# Values estimated by a neural network for known or invented materials (not first-principles results)

With ML-r2SCAN+rVV10, we obtain for Na2CaThSe4 [P2/m] an elastic constant (C12) of 24 GPa.

With ML-DFT-r2SCAN, we obtain for Zn2Ir3Si [R-3m] an elastic constant (C12) of 167 GPa.

Calculations on orthorhombic BaCaMgAs2 [Cmc21, orthorhombic] with ML-r2SCAN+rVV10 and r2SCAN yield an elastic constant (C12) of 32 GPa.

Calculations on tetragonal BMoO4F [P4/nmm, tetragonal] with ML-DFT-r2SCAN yield an elastic constant (C12) of 43 GPa.

With ML-DFT-r2SCAN, we obtain for trigonal Er4Sc2GaOs2 [P3m1, trigonal] an elastic constant (C12) of 61 GPa.

With ML-DFT-r2SCAN, we obtain for tetragonal Zn4RhPd4 [I4/mmm, tetragonal] an elastic constant (C12) of 90 GPa.

With ML-DFT-r2SCAN, we obtain for triclinic Mg2Nb4Al8Fe6MoRu3 [P-1, triclinic] an elastic constant (C12) of 96 GPa.

Calculations on monoclinic CaMg11Ni [C2/m, monoclinic] with ML-DFT-r2SCAN yield an elastic constant (C12) of 23 GPa.

With ML-DFT-r2SCAN, we obtain for orthorhombic Mo2HfB2 [Immm, orthorhombic] an elastic constant (C12) of 148 GPa.

With ML-DFT-r2SCAN, we obtain for AcEuCuS3 [Pnma] an elastic constant (C12) of 39 GPa.

With ML-DFT-r2SCAN, we obtain for MgZr3Pd12 [P4/mmm] an elastic constant (C12) of 134 GPa.

With ML-DFT-r2SCAN, we obtain for tetragonal HfScNb2GaSi [P4/nmm, tetragonal] an elastic constant (C12) of 138 GPa.

With ML-DFT-r2SCAN, we obtain for orthorhombic La7GaCu4Sn7 [Pmm2, orthorhombic] an elastic constant (C12) of 44 GPa.

Calculations on monoclinic Zr6TaGa2Si7Ag16 [P21/m, monoclinic] with ML-DFT-r2SCAN yield an elastic constant (C12) of 90 GPa.

With ML-DFT-r2SCAN, we obtain for TiPdSiN [P4/nmm] an elastic constant (C12) of 157 GPa.

With ML-DFT-r2SCAN, we obtain for orthorhombic FeCoP2 [Pmc21, orthorhombic] an elastic constant (C12) of 117 GPa.